Output of a DFT surrogate for known or invented materials

| Crystal | Symmetry | Functional | Electron effective mass [m_e] |
|---|---|---|---|
| HfZr2C6O18 | C2/c | ML-r²SCAN | 3.3 |
| K2TiHF7 | P21/m | ML-r²SCAN | 43 |
| V2O3(SO4)2 | C2/c | ML-r²SCAN | 5.6 |
| RbCeZnTe3 | C2/c | ML-r²SCAN+rVV10 | 21.8 |
| KNa3(SeO3)2 | P-3 | ML-r²SCAN | 1.41 |
| YSc2BiIr2S9 | C2/c | ML-r²SCAN+rVV10 | 0.82 |
| Mg6CoMnO8 | P4/mmm | ML-r²SCAN+U | 14.2 |
| LiSe3I | Pmna | ML-r²SCAN+rVV10 | 0.75 |
| RbCsMgS2 | I-4m2 | ML-r²SCAN+rVV10 | 0.32 |
| Tl2ZnTcI8 | P-1 | ML-r²SCAN+rVV10 | 3.8 |
| Sm4N4S3 | Amm2 | ML-r²SCAN | 0.62 |
| Ba7H12Cl2 | P-6 | ML-r²SCAN | 2.00 |